Estimates, from a fitted model

For each compound: ML-estimated energy of formation [eV/at.]; ML-estimated thermal conductivity [W/(m K)]; ML-estimated hardness [gigapascals]
Ni2InAs: -0.32, 24.5, 3.87
Al8C3In2N6: -0.85, 13.7, 11.1
NaN: -0.09, 8.9, 1.48
DyCs$_2$F$_5$: -3.67, 1.13, 1.23
RuEu$_2$BaO$_5$: -2.72, 3.00, 7.2
GaCd$_3$NdSb$_4$: -0.37, 1.20, 2.37
As$_5$K$_3$O$_9$: -1.64, 2.04, 1.26
CeGa3: -0.59, 15.5, 3.08
O$_{12}$Sc$_5$Tm$_3$: -3.95, 4.98, 10.8
Li$_{0.88}$In$_{1.12}$: -0.27, 28.1, 1.99
SiNi$_6$Ge$_4$: -0.36, 17.8, 5.4
Hg$_{15}$Eu$_3$Cl$_7$O$_{16}$: -1.18, 1.31, 1.99
LiMg$_2$: -0.06, 98, 0.65
In$_2$Ge: 0.00, 27.1, 1.35
LuNaRb$_2$Cl$_6$: -2.44, 0.99, 0.63
RbOs: 0.41, 14.9, 1.54
Pt$_6$Cu$_2$In$_2$Y$_4$O$_{23}$: -1.74, 3.37, 10.1
NiLa [Cm, #8]: -0.28, 16.9, 1.64
NiH6SeO7 [Cc]: -1.03, 1.75, 1.72
RbSb$_3$: -0.23, 0.98, 1.31
FeGe$_4$: -0.03, 9.6, 4.82
BiSn$_3$Cs$_3$Cl$_{12}$: -1.49, 0.339, 0.79
F$_4$GdRb: -3.96, 2.56, 1.80
Al$_6$ZrTe$_{11}$: -0.71, 1.12, 2.05
Co$_4$Ge$_3$S$_{12}$: -0.48, 3.73, 4.01
lithium orthotitanate [P$\bar{1}$, #2]: -2.64, 3.91, 4.98
CrCuP2O7 [P2/c]: -2.18, 3.37, 8.0
Ag$_3$ErS$_3$: -0.90, 0.51, 1.20
NbAl1.65Cu0.35: -0.44, 20.1, 9.4
CsTe$_2$Al: -1.01, 1.03, 0.89
Sc$_2$Mg: -0.10, 17.6, 1.36
technetium trioxide: -1.39, 86, 7.3